These calculated values have been blurred a little, so none is exact.

As for V(Ir)-mediated Nb(Ir) diffusion in fcc Ir (Fm-3m), the Arrhenius activation energy for diffusion with approximate r2SCAN meta-GGA comes out at about 4.5 eV.
For V(Ag)-mediated Co(Ag) diffusion in fcc Ag (Fm-3m), we find the approximate r2SCAN meta-GGA Arrhenius activation energy for diffusion to be about 1.67 eV.
Turning to Ta migration by the vacancy mechanism in W (Im-3m, bcc, on W's site, paired with a vacancy of W), the approximate r2SCAN meta-GGA Arrhenius activation energy for diffusion amounts to about 5.21 eV.
Property: Arrhenius activation energy for diffusion; system: V(Au)-mediated Sn(Au) diffusion in fcc Au (Fm-3m); approximate r2SCAN meta-GGA value: 0.37 eV.
For Co migration by the vacancy mechanism in Ni (Fm-3m, fcc, on Ni's site, paired with a vacancy of Ni), approximate r2SCAN meta-GGA gives the Arrhenius activation energy for diffusion as 2.82 eV.
System: V(Au)-mediated Ag(Au) diffusion in fcc Au (Fm-3m); functional: approximate r2SCAN meta-GGA; Arrhenius activation energy for diffusion: about 0.53 eV.
Q: What is the approximate r2SCAN meta-GGA Arrhenius activation energy for diffusion for V(Ag)-mediated W(Ag) diffusion in fcc Ag (Fm-3m) (remark: The lowest form has the vacancy as far from the guest as the definition allows, so they may repel, and be kept together only by the definition)? A: 2.50 eV.
Estimated Arrhenius activation energy for diffusion for V(Au)-mediated Mg(Au) diffusion in fcc Au (Fm-3m) (approximate r2SCAN meta-GGA): about 0.91 eV.
